Estimates for ideal, clean interfaces

According to ML-predicted r²SCAN+rVV10, a hexagonal Ta3AlC2(0001)/tetragonal CaMoO4(101) stack (remark: this method failed a lab check: work of separation) has a work per unit area to separate the interface into two free surfaces of 1.39 J m⁻². According to ML-predicted r²SCAN+rVV10, an A15 Nb3Au(110)/monoclinic Lu2WO6(001) stack (remark: this method failed a lab check: work of separation) has a work per unit area to separate the interface into two free surfaces of 3.59 J m⁻². According to ML-predicted r²SCAN+rVV10, a tetragonal Sr2Nb5O9(001)/tetragonal Pt2Si(100) stack has a work per unit area to separate the interface into two free surfaces of 1.7 J m⁻². At the ML-predicted r²SCAN+rVV10 level, a cubic LuPd(100)/cubic TmMg(100) stack shows a work per unit area to separate the interface into two free surfaces of 3 J m⁻².